Within ML-DD-RSH-CAM, Al on Be's site in Zn3BeSe4 (P-43m) (remark: further charges may be stable) is found to have a transition level ε(1+/0) measured from the VBM of 3.47 eV.
The point defect F_Se in Y₂MgSe₄ (Fd3̄m) was studied in ML-r²SCAN+rVV10 with HSE06 band edges (remark: further charges may be stable), where its transition level ε(1+/0) measured from the VBM equals 2.14 eV.